Within ML-r²SCAN+rVV10, amorphous Ge8Si4S52Te36 (remark: a learned potential made the glass) is found to have a formation energy of -0.06 eV/atom.
Within ML-r²SCAN+rVV10, amorphous SiAsSbSe (atomic ratio Si:As:Sb:Se = 16:12:16:56) (remark: a learned potential made the glass) is found to have a formation energy of -0.24 eV/atom.
Within ML-r²SCAN+rVV10, amorphous AsTe (atomic ratio As:Te = 28:72) (remark: a learned potential made the glass) is found to have a formation energy of 0.13 eV/atom.
Within ML-r²SCAN+rVV10, amorphous Ti25.7Te7.7O66.7 (remark: a learned potential made the glass) is found to have a formation energy of -2.77 eV/atom.
Within ML-r²SCAN+rVV10, amorphous Ti–La–Bi–O (21.4 at.% Ti, 7.5 at.% La, 6.8 at.% Bi and 64.3 at.% O) (remark: a learned potential made the glass) is found to have a formation energy of -3.13 eV/atom.
amorphous Si–Na–Zr–O–N (21.6 at.% Si, 8.5 at.% Na, 8.5 at.% Zr, 56 at.% O and 5.5 at.% N) was studied in ML-r²SCAN+rVV10 (remark: a learned potential made the glass), where its formation energy equals -2.85 eV/atom.
Within ML-r²SCAN+rVV10, amorphous Sn15.8Ga13.6In7.4O63.2 (remark: a learned potential made the glass) is found to have a formation energy of -1.84 eV/atom.
amorphous Al–Si–Zr–O (19.8 at.% Al, 12.8 at.% Si, 4 at.% Zr and 63.4 at.% O) was studied in ML-r²SCAN+rVV10 (remark: a learned potential made the glass), where its formation energy equals -3.14 eV/atom.
Within ML-DFT (r2SCAN), amorphous FeCoC (atomic ratio Fe:Co:C = 76:12:12) (remark: a learned potential made the glass) is found to have a formation energy of 0.16 eV/atom.
amorphous Zr51Ta27Si13Ti9 was studied in ML-DFT (r2SCAN) (remark: a learned potential made the glass), where its formation energy equals -0.10 eV/atom.
amorphous GeAsTeSe (atomic ratio Ge:As:Te:Se = 12:5:78:5) was studied in ML-r²SCAN+rVV10 (remark: a learned potential made the glass), where its formation energy equals 0.09 eV/atom.
Within ML-r²SCAN+rVV10, amorphous PbGeSi (atomic ratio Pb:Ge:Si = 6:76:18) (remark: a learned potential made the glass) is found to have a formation energy of 0.20 eV/atom.
Within ML-r²SCAN+rVV10, amorphous Zn–Si–Sn–W–O (15.8 at.% Zn, 8.5 at.% Si, 7 at.% Sn, 5.5 at.% W and 63.2 at.% O) (remark: a learned potential made the glass) is found to have a formation energy of -2.10 eV/atom.
amorphous Te24.3Si9O66.7 was studied in ML-r²SCAN+rVV10 (remark: a learned potential made the glass), where its formation energy equals -1.56 eV/atom.
Within ML-r²SCAN+rVV10, amorphous In20Se73S7 (remark: a learned potential made the glass) is found to have a formation energy of -0.22 eV/atom.
amorphous Ti–Al–Ta–O (22.6 at.% Ti, 6.7 at.% Al, 4.4 at.% Ta and 66.3 at.% O) was studied in ML-r²SCAN+rVV10 (remark: a learned potential made the glass), where its formation energy equals -3.25 eV/atom.
amorphous Zr–Zn–Al–O (24 at.% Zr, 8.9 at.% Zn, 4.1 at.% Al and 63 at.% O) was studied in ML-r²SCAN+rVV10 (remark: a learned potential made the glass), where its formation energy equals -3.25 eV/atom.
Within ML-r²SCAN+rVV10, amorphous Si–Al–O–N (32.2 at.% Si, 4 at.% Al, 50.4 at.% O and 13.4 at.% N) (remark: a learned potential made the glass) is found to have a formation energy of -2.50 eV/atom.
Within ML-r²SCAN+rVV10, amorphous Zn46As45Ge9 oxide (remark: a learned potential made the glass) is found to have a formation energy of -1.66 eV/atom.
Within ML-r²SCAN+rVV10, amorphous Hf95Y5 oxynitride with 35% N (remark: a learned potential made the glass) is found to have a formation energy of -3.00 eV/atom.
Within ML-r²SCAN+rVV10, amorphous SbTeSe (atomic ratio Sb:Te:Se = 34:38:28) (remark: a learned potential made the glass) is found to have a formation energy of -0.07 eV/atom.
Within ML-r²SCAN+rVV10, amorphous YSi (atomic ratio Y:Si = 79:21) (remark: a learned potential made the glass) is found to have a formation energy of -0.26 eV/atom.
amorphous Si79C21 at 2.428 g/cm³ was studied in ML-r²SCAN+rVV10 (remark: a learned potential made the glass), where its formation energy equals 0.27 eV/atom.
Within ML-DFT (r2SCAN), amorphous NiNbP (atomic ratio Ni:Nb:P = 54:29:17) (remark: a learned potential made the glass) is found to have a formation energy of -0.39 eV/atom.
Within ML-r²SCAN+rVV10, a-Si–Sb–S (38 at.% Si, 10 at.% Sb and 52 at.% S) (remark: a learned potential made the glass) is found to have a formation energy of -0.43 eV/atom.
amorphous Ti55B25Zr15Mo5 was studied in ML-DFT (r2SCAN) (remark: a learned potential made the glass), where its formation energy equals -0.17 eV/atom.
amorphous CoTaGa (atomic ratio Co:Ta:Ga = 50:27:23) was studied in ML-DFT (r2SCAN) (remark: a learned potential made the glass), where its formation energy equals -0.05 eV/atom.
amorphous La65B18Cu17 was studied in ML-DFT (r2SCAN) (remark: a learned potential made the glass), where its formation energy equals -0.04 eV/atom.
amorphous Si91Cu9 oxynitride with 17% N was studied in ML-r²SCAN+rVV10 (remark: a learned potential made the glass), where its formation energy equals -2.49 eV/atom.
Within ML-r²SCAN+rVV10, amorphous Fe48Ta39Mo13 oxide (remark: a learned potential made the glass) is found to have a formation energy of -2.57 eV/atom.
Within ML-r²SCAN+rVV10, amorphous GaTeSe (atomic ratio Ga:Te:Se = 20:54:26) (remark: a learned potential made the glass) is found to have a formation energy of -0.19 eV/atom.
Within ML-r²SCAN+rVV10, amorphous B–La–O–N (26.6 at.% B, 17 at.% La, 38.3 at.% O and 18 at.% N) (remark: a learned potential made the glass) is found to have a formation energy of -2.49 eV/atom.